Surrogate-model predictions for materials that may not exist:

| Compound | Symmetry | System | Theory | Remark | Result |
|---|---|---|---|---|---|
| amorphous Zr71Si15Lu14 oxide | - | - | ML-r²SCAN+rVV10 | a learned potential made the glass | Young modulus 124 GPa |
| Al2TiO5 | Cmcm | - | ML-r2SCAN | - | effective mass of electrons 2.9 m_e |
| I4/mmm Ca4P2O(101) on P63mc ZnO(0001)B, fit 2 | - | - | ML-r²SCAN+rVV10 with HSE06 band edges | - | VBO (film relative to the substrate) 2.00 eV |
| TiAlLaSrO6 | R3 | interstitial H atom (H_i) | an ML model of the study of a defect (r²SCAN, against HSE06's band edges) | further charges may be stable | formation energy of the defect with the Fermi level at mid-gap, under growth conditions that favour it 1.07 eV |
| Ag3PS4 | Pmn21 | substitutional Cl impurity at the S site (ClS), at the chemical potential limit most favorable to the defect | ML-r²SCAN with HSE06 band edges | further charges may be stable | formation energy with the Fermi level at midgap 1.13 eV |
| Tl5Nb2S4Cl9 | Immm | - | ML-r²SCAN+rVV10 | - | effective mass (holes) 2.13 m_e |
| interface between Na (110) and berlinite-structured GaPO4 (01−12) | - | - | ML-r²SCAN+rVV10 with HSE06 band edges | - | n-SBH 1.69 eV |
| WSeS | P-6m2 | - | ML-r²SCAN and r²SCAN+rVV10 | - | static dielectric constant κ 11.5 |
| bilayer NbCoTe2 | - | - | ML-r²SCAN+rVV10 | this method failed a lab check | separation work 0.372 J/m² |
| Al3Ga2LiTe2 | P2/c | - | ML-r2SCAN | - | ΔE_f -0.33 eV/atom |
| BeTc4MoSi2 | I4/mcm | - | ML-r2SCAN | - | estimated E_gap 0.00 eV |
| Pd6Sr2GeSb | C2/m | - | ML-r2SCAN | - | intraband plasma frequency 3.21 eV |